Estimates for ideal, clean interfaces

Formula, Functional, Remark, Result
film of cubic YNiBi(110) on rhombohedral Ca2PI(10-14), estimated r²SCAN+rVV10, -, ideal work of separation (W_sep) 0.7 J m-2
film of cubic PrMg2(100) on monoclinic TaAs2(10-1), estimated r²SCAN+rVV10, -, ideal work of separation (W_sep) 2.4 J m-2
film of monoclinic TaSb2(10-1) on hexagonal La(0001), estimated r²SCAN+rVV10, -, ideal work of separation (W_sep) 2.4 J m-2
Fm-3m Ir(100) on I4/mmm Sr4As2O(101), estimated r²SCAN+rVV10, this method failed a lab check: work of separation, ideal work of separation (W_sep) 2.5 J m-2
film of cubic ZrRu(110) on cubic HoMg(110), estimated r²SCAN+rVV10, -, ideal work of separation (W_sep) 3 J m-2
Rh(111) deposited on Ga-terminated Ti2GaC(0001), estimated r²SCAN+rVV10, "this method has passed no lab check, and failed one on pairs that react", separation work 4.5 J m-2
film of orthorhombic Gd3GaO6(110) on orthorhombic YBO3(100), estimated r²SCAN+rVV10, -, ideal work of separation (W_sep) 1.7 J m-2
film of orthorhombic CrB4(100) on orthorhombic PrScO3(001), estimated r²SCAN+rVV10, this method failed a lab check: work of separation, ideal work of separation (W_sep) 2.3 J m-2
film of cubic PrHg(110) on tetragonal CuAlS2(103), estimated r²SCAN+rVV10, this method failed a lab check: work of separation, ideal work of separation (W_sep) 1.6 J m-2
film of cubic Ir(100) on tetragonal Cu2ZnSnS4(100), estimated r²SCAN+rVV10, this method failed a lab check: work of separation, ideal work of separation (W_sep) 2.9 J m-2
film of tetragonal CoPt(001) on orthorhombic BaCO3(101), estimated r²SCAN+rVV10, this method failed a lab check: work of separation, ideal work of separation (W_sep) 0.8 J m-2
film of cubic Cu3Au(100) on orthorhombic BaPd(111), estimated r²SCAN+rVV10, -, ideal work of separation (W_sep) 2.1 J m-2
film of tetragonal Ta2Si(101) on cubic LaSb(100), estimated r²SCAN+rVV10, -, ideal work of separation (W_sep) 1.9 J m-2
Y(0001) deposited on MoC(10−11), estimated r²SCAN+rVV10, "this method has passed no lab check, and failed one on pairs that react", separation work 3.4 J m-2
Al(111) on TaN(001) (rock salt structure), estimated r²SCAN+rVV10, "this method has passed no lab check, and failed one on pairs that react", separation work 2.1 J m-2
film of cubic YH2(110) on orthorhombic NbB(001), estimated r²SCAN+rVV10, -, ideal work of separation (W_sep) 2.2 J m-2